Q: What does ML-hybrid DFT (HSE06) give for hexagonal Y$_3$AgSnSe$_7$ (space group P6$_3$)?
A: The predicted SOC-corrected minimum direct gap is 1.9 eV.

Task: estimate the ML-DFT (r2SCAN) result for monoclinic lithium perrhenate (space group C2/m).
Answer: predicted SOC-corrected minimum direct gap 4.5 eV

Task: estimate the ML-r2SCAN+rVV10 result for tetragonal K$_2$TiIBr$_5$ (space group P4/mmm).
Answer: predicted SOC-corrected minimum direct gap 1.1 eV

Q: What does ML-GW (G0W0@r2SCAN) give for orthorhombic SrB$_2$O$_6$ (space group Cmce)?
A: The predicted SOC-corrected minimum direct gap is 8.0 eV.

Q: What does ML-DFT (r2SCAN) give for rhombohedral Gd$_2$Dy$_2$Zn$_3$Te$_2$Se$_2$O$_{19}$ (space group R3m) (remark: 4f levels left out)?
A: The predicted SOC-corrected minimum direct gap is 3.2 eV.

Q: What does ML-hybrid DFT (HSE06) give for monoclinic CeYCu$_2$Se$_2$N$_2$ (space group C2/m)?
A: The predicted SOC-corrected minimum direct gap is 1.3 eV.

Q: What does ML-hybrid DFT (HSE06) give for orthorhombic Au$_2$GeSe$_3$ (space group Cmc2$_1$)?
A: The predicted SOC-corrected minimum direct gap is 1.4 eV.

Q: What does ML-DFT (r2SCAN) give for monoclinic Re$_6$BTe$_3$Se$_{11}$ (space group C2/m)?
A: The predicted SOC-corrected minimum direct gap is 0.8 eV.

Task: estimate the ML-hybrid DFT (HSE06) result for Sr3PtO4 (space group I4/mmm).
Answer: predicted SOC-corrected minimum direct gap 2.8 eV

Q: What does ML-DFT (r2SCAN) give for rhombohedral Li$_3$WO$_3$F$_3$ (space group R3)?
A: The predicted SOC-corrected minimum direct gap is 4.8 eV.

Task: estimate the ML-hybrid DFT (HSE06) result for K3GaO4 (space group P-1).
Answer: predicted SOC-corrected minimum direct gap 4.3 eV

Task: estimate the ML-hybrid DFT (HSE06) result for monoclinic K$_2$PbSnCl$_6$ (space group P2$_1$/c).
Answer: predicted SOC-corrected minimum direct gap 2.2 eV

Task: estimate the ML-hybrid DFT (HSE06) result for Cs2LaCuSb2 (space group Pmc21).
Answer: predicted SOC-corrected minimum direct gap 0.9 eV

Q: What does ML-hybrid DFT (HSE06) give for tetragonal Ba$_{13}$Sn$_8$Ge$_6$P$_{22}$ (space group I$\bar{4}$2m)?
A: The predicted SOC-corrected minimum direct gap is 1.4 eV.

Q: What does ML-DFT (r2SCAN) give for Tl6Si2O7 (space group P-3)?
A: The predicted SOC-corrected minimum direct gap is 1.9 eV.

Q: What does ML-DFT (r2SCAN) give for LiYW2S8 (space group P63/mmc)?
A: The predicted SOC-corrected minimum direct gap is 1.7 eV.